In place of calculations or measurements, all entries below give a machine-learned model's estimate of what the named method would yield. Some random noise has been added.

For C at an interstitial site next to Cl on the S site in molybdenite (MoS₂) (P6₃/mmc), the ML-estimated HSE06 complex binding energy (neutral defects, positive if bound) is 0.1 eV.
When a pair made of a silicon substitutional on gallium and hafnium in an interstitial position in zinc-blende GaAs (#216) is treated with ML-estimated HSE06, the binding energy (positive if they attract) (between neutral defects) is 0.4 eV.
Q: What is the ML-estimated HSE06 association energy (positive means attraction) for neutral defects for a defect pair of carbon incorporated on the oxygen sublattice and platinum incorporated on the aluminum sublattice (C_{O}–Pt_{Al}) in theta-Al2O3? A: about 1.4 eV.
Result for a defect pair of a chlorine atom occupying an arsenic lattice site and a scandium interstitial in B3 aluminum arsenide, ML-estimated HSE06 level, binding energy for neutral defects (energy cost of separating the pair): -0.1 eV.
The entry for a complex of interstitial Co and a substitutional Au impurity at the Ti site in rutile O₂Ti (No. 136) records the ML-estimated HSE06 binding energy of the complex (neutral defects, energy released on pairing) as 2.8 eV.
According to ML-estimated HSE06, the binding energy (positive if they attract) (between neutral defects) for interstitial Mo next to interstitial Sc in wurtzite ZnO (P63mc) equals 0.71 eV.
When Ga substituting for Mo paired with H substituting for S in molybdenite (molybdenum disulfide) (P6<sub>3</sub>/mmc) is treated with ML-estimated HSE06, the association energy (neutral pair from neutral constituents, isolated defects minus complex) is 1.06 eV.
The ML-estimated HSE06 number for the binding energy (positive if they attract) (between neutral defects) of a Sc–Zr defect pair (Sc_i–Zr_Ga) in monoclinic InGaZnO4 (#10, an ordered alloy) is -0.81 eV.
For an adsorbed Cr atom immediately neighbouring the Re-on-Mo substitution in 1L MoSe2, we find the ML-estimated HSE06 binding energy (separated minus paired, all defects neutral) to be 1.5 eV.
Our ML-estimated HSE06 estimate of the binding energy (positive if they attract) (between neutral defects) for the Nb–Hf complex (Nb_{Al}–Hf_{i}) in 2H-aluminium nitride is about 0.1 eV.
We consider an extra Pd atom on the monolayer and one Cr atom adsorbed on the sheet on neighbouring sites in 1L WS2, for which the ML-estimated HSE06 defect-pair binding energy (all species neutral, positive for attraction) is about 1.9 eV.
Entry for substitutional bromine on the oxygen site complexed with interstitial fluorine in theta-aluminium oxide: ML-estimated HSE06 binding energy E_b (neutral defects, > 0 is attractive) = about 3.71 eV.
